Approximate values: calculated results with some random noise added.

In the approximate r²SCAN description of a-ZrO₂ covered by Cu₃Mo (remark: a learned potential made the glass), the unrelaxed interfacial separation energy per unit area is about 1.90 J/m2.
The approximate r²SCAN unrelaxed interfacial separation energy per unit area for a-HfO₂ covered by AlCa (remark: a learned potential made the glass) is about 2.4 J/m2.
The approximate r²SCAN number for the unrelaxed interfacial separation energy per unit area of a-HfSiO₄ covered by crystalline PdZn (remark: a learned potential made the glass) is about 0.68 J/m2.
For a-Al₂O₃ covered by Tc₃Ru (remark: a learned potential made the glass), we find the approximate r²SCAN unrelaxed interfacial separation energy per unit area to be about 1.74 J/m2.
Property: unrelaxed separation energy per unit area; system: 1L-WSSe (Se side down)/Ru(0001); approximate r2SCAN+rVV10 value: about 1.3 J/m2.
At the approximate r2SCAN+rVV10 level, the unrelaxed separation energy per unit area for 1L-GaTe/VTe₂ is 0.16 J/m2.
In the approximate r2SCAN+rVV10 description of 1L-PtS₂/RuO₂(110), the unrelaxed separation energy per unit area is about 0.12 J/m2.
Approximate r2SCAN+rVV10 predicts the unrelaxed separation energy per unit area for 1L-HfSe₂/Os(101̄0) to be about 1.7 J/m2.
Going by approximate r²SCAN, the unrelaxed interfacial separation energy per unit area for a-HfO₂ covered by Al₃Mo (remark: a learned potential made the glass) should be 1.81 J/m2.
The approximate r²SCAN value of the unrelaxed interfacial separation energy per unit area for a-HfSiO₄ covered by Bi₃Ta (remark: a learned potential made the glass) is 0.3 J/m2.
Turning to 1L-ZrS₂/TaN(100), the approximate r2SCAN+rVV10 unrelaxed separation energy per unit area amounts to 2.51 J/m2.
For 1L-MoSe₂/TiSe₂, approximate r2SCAN+rVV10 gives the unrelaxed separation energy per unit area as 0.6 J/m2.
System: monolayer TiS3 on TiC(100); functional: approximate r2SCAN+rVV10; unrelaxed separation energy per unit area: about 0.14 J/m2.
